{"formula": "MgTaNi2", "sg": "P4/mmm", "xc": "ML-DFT (r2SCAN)", "shear modulus [GPa]": 56}
{"formula": "1L ZrS3/Rh(111)", "xc": "ML-r²SCAN+rVV10", "unrelaxed work of separation [J/m²]": 2.6}
{"formula": "ordered Si0.125Ge0.875O2", "sg": "Cmmm", "xc": "ML-DFT (r2SCAN)", "mean lattice thermal conductivity with one isotope of each element at 300 K by the Boltzmann equation in r2SCAN [W/(m K)]": 35}
{"formula": "Y2CuSn", "sg": "Amm2", "xc": "ML-DFT-PBEsol", "bulk modulus [GPa]": 73}
{"formula": "CaSc2Te4", "sg": "P2/m", "xc": "ML-DFT (r2SCAN)", "electronic permittivity by r2SCAN": 9}
{"formula": "Bi2Ca4Se7", "sg": "C2/m", "xc": "ML-r²SCAN+rVV10", "bulk modulus [GPa]": 46}
{"formula": "Al2Pt3Zn", "sg": "P4/mmm", "xc": "ML-DFT (r2SCAN)", "formation energy [eV/atom]": -0.9}
{"formula": "K6Hf14Pb5O39", "sg": "Cmcm", "case": "(110) facet", "xc": "ML-DFT (r2SCAN)", "ionization energy [eV]": 4.9}
{"formula": "Al0.5625In0.4375As/In0.1875Ga0.8125As0.1875Sb0.8125 heterojunction grown on InP(110)", "xc": "ML-HSE06 with spin–orbit coupling", "remark": "this method failed a lab check", "electron barrier from the first layer into the second [eV]": 0.0}
{"formula": "RuHf/Al2O3", "xc": "ML-DFT (r2SCAN)", "remark": "a learned potential made the glass; this method failed a lab check", "effective work function [eV]": 3.8}
{"formula": "high-temperature barium metagermanate", "case": "substitutional N impurity at the O site (N_{O})", "xc": "ML-r²SCAN with HSE06 band edges", "remark": "further charges may be stable", "transition level above valence band (+1/0) [eV]": 1.6}
{"formula": "Rb2MgGeTe4", "sg": "I-42m", "xc": "ML-DFT (r2SCAN)", "electronic permittivity by r2SCAN": 5.8}
{"formula": "CsZr10Np3Ge6O41", "sg": "P1", "xc": "an ML model of an optimally tuned hybrid with spin-orbit coupling", "estimated band gap [eV]": 3.8}
{"formula": "Mg2Pt5Ge", "sg": "Cmmm", "case": "(100) facet", "xc": "ML-DFT (r2SCAN)", "surface energy [J/m2]": 1.7}
{"formula": "CrTe16S7O56", "sg": "Pm", "xc": "ML-r²SCAN+rVV10", "formation energy [eV/atom]": -1.2}
{"formula": "MgV2SiO8", "sg": "P-3", "xc": "ML-DFT (r2SCAN)", "mean electron effective mass [m_e]": 7}
{"formula": "La2Ir4V3Ga", "sg": "P-4m2", "xc": "ML-DFT (r2SCAN)", "formation energy [eV/atom]": -0.7}
{"formula": "Mg2Ni3O8", "sg": "C2/m", "case": "Fe on Ni's site", "xc": "an ML model of the study of a defect (r²SCAN, against HSE06's band edges)", "remark": "further charges may be stable", "defect's formation energy in mid-gap, under the growth that favours it [eV]": 0.1}
{"formula": "Cu2ZrSn", "sg": "P63/mmc", "case": "(10-12) facet", "xc": "ML-DFT-PBEsol", "work function [eV]": 4.2}
{"formula": "CuCdF4", "sg": "P21/c", "xc": "ML-r²SCAN+U", "mean electron effective mass [m_e]": 15}
{"formula": "Al2In2CuSn2P7", "sg": "R3", "xc": "ML-DFT (r2SCAN)", "electronic permittivity by r2SCAN": 11}
{"formula": "Si0.7Ca0.3OxNy glass (N/(N+O) = 0.05)", "xc": "ML-r²SCAN+rVV10", "remark": "a learned potential made the glass", "formation energy [eV/atom]": -3.0}
{"formula": "MoCrNi6", "sg": "P4/mmm", "xc": "ML-DFT (r2SCAN)", "plasma frequency [eV]": 3.0}
{"formula": "CaSiAs2S6", "sg": "P21", "case": "(001) facet", "xc": "ML-r²SCAN+rVV10", "surface energy [J/m2]": 0.2}
{"formula": "divanadium pentoxide", "sg": "Cc", "case": "substitutional Mo impurity at the vanadium site (Mo_{V})", "xc": "ML-hybrid DFT (HSE06)", "remark": "further charges may be stable", "transition level above valence band (+1/0) [eV]": 2.6}
{"formula": "CaV2O6", "sg": "Pbcn", "case": "(211) surface, from the bulk band edges", "xc": "ML-DFT (r2SCAN)", "ionization energy [eV]": 8.1}
{"formula": "Sc6Ga4SnO16", "sg": "P1", "case": "Sc-on-Sn antisite defect (Sc_{Sn})", "xc": "ML-hybrid DFT (HSE06)", "remark": "further charges may be stable", "transition level above valence band (0/-1) [eV]": 3.2}
{"formula": "SrMg2", "sg": "Fd-3m", "case": "(100) surface", "xc": "ML-DFT (r2SCAN)", "work function [eV]": 2.9}
{"formula": "ZnO-Ta2O5 glass (27.4 mol% Ta2O5, balance ZnO)", "xc": "ML-DFT (r2SCAN)", "remark": "a learned potential made the glass", "static dielectric constant": 17}
{"formula": "Zr2Ru5GeB2", "sg": "P4/mbm", "case": "(201) facet", "xc": "ML-DFT (r2SCAN)", "work function [eV]": 4.3}
{"formula": "Si19Te81 glass", "xc": "ML-r²SCAN+D3", "remark": "a learned potential made the glass", "estimated gap without tail states [eV]": 1.1}
{"formula": "ZrNb2WMoO13", "sg": "Pm", "case": "(010) facet, from the bulk band edges", "xc": "ML-DFT (r2SCAN)", "ionization energy [eV]": 8.2}